LaRuCu (Imma) by ML-DFT (r2SCAN) => permittivity at 633 nm (ε1) 0
Ti4Sb3 (I-43d) by ML-DFT (r2SCAN) => permittivity at 633 nm (ε1) 2
La2RhCo3Sb4 (P-4m2) by ML-DFT (r2SCAN) => permittivity at 633 nm (ε1) 3
SrAu4ZnAl2 (R-3m) by ML-DFT (r2SCAN) => permittivity at 633 nm (ε1) -12
La2ScPt3Sb4 (P-4m2) by ML-DFT (r2SCAN) => permittivity at 633 nm (ε1) 6
GaNiAl3 (P21/m) by ML-DFT (r2SCAN) => permittivity at 633 nm (ε1) -10
Y2MgTaC (P4/mmm) by ML-DFT (r2SCAN) => permittivity at 633 nm (ε1) 3
CaAuCu (P-62m) by ML-DFT (r2SCAN) => permittivity at 633 nm (ε1) -9
Sc4InAu3 (Pmmm) by ML-DFT (r2SCAN) => permittivity at 633 nm (ε1) 0
Ca2Fe (I4/mmm) by ML-DFT (r2SCAN) => permittivity at 633 nm (ε1) -6
Ge2AgZn (Cmcm) by ML-DFT (r2SCAN) => permittivity at 633 nm (ε1) -5
LaCoRuGa2 (I-4m2) by ML-DFT (r2SCAN) => permittivity at 633 nm (ε1) -2
La6Mg4Al9Pd31 (P-6m2) by ML-DFT (r2SCAN) => permittivity at 633 nm (ε1) -4
BaMg2Ga4 (I4/mmm) by ML-DFT (r2SCAN) => permittivity at 633 nm (ε1) -5
Ta2RhO6 (C2/m) by ML-r2SCAN+rVV10 => permittivity at 633 nm (ε1) 6
CaCu8Zn2 (C2/m) by ML-DFT (r2SCAN) => permittivity at 633 nm (ε1) -16
NaCaGaNF (P4/nmm) by ML-DFT (r2SCAN) => permittivity at 633 nm (ε1) 1
Mg7AgAuSe2 (Amm2) by ML-DFT (r2SCAN) => permittivity at 633 nm (ε1) -7
Ce3P2Te (Immm) by ML-r2SCAN+rVV10 => permittivity at 633 nm (ε1) 9
Nd3Rh2Mg9 (Immm) by ML-DFT (r2SCAN) => permittivity at 633 nm (ε1) -8
HfLiIn2 (P4/mmm) by ML-DFT (r2SCAN) => permittivity at 633 nm (ε1) 8
Ca3Au2Zn4 (C2/m) by ML-DFT (r2SCAN) => permittivity at 633 nm (ε1) -11
Zn3AuCo2 (P-1) by ML-DFT (r2SCAN) => permittivity at 633 nm (ε1) -5
Ca2IrTi (P4/mmm) by ML-DFT (r2SCAN) => permittivity at 633 nm (ε1) -3
Y7Al2ZnNi3Rh2 (P4/mmm) by ML-DFT (r2SCAN) => permittivity at 633 nm (ε1) 0
Sr14Cu28Ge22Pt7Au7 (P4/nmm) by ML-DFT (r2SCAN) => permittivity at 633 nm (ε1) -5
SrYCu2As2 (P4mm) by ML-DFT (r2SCAN) => permittivity at 633 nm (ε1) 10
B2 VTc by ML-DFT (r2SCAN) => permittivity at 633 nm (ε1) 10
Pt3Zn7 (C2/m) by ML-DFT (r2SCAN) => permittivity at 633 nm (ε1) -12
Ti2SnS6 (P-31m) by ML-DFT (r2SCAN) => permittivity at 633 nm (ε1) 6
Sc20Al6Sn5Ir9 (Cm) by ML-DFT (r2SCAN) => permittivity at 633 nm (ε1) 4
HfAu (R-3m) by ML-DFT (r2SCAN) => permittivity at 633 nm (ε1) 5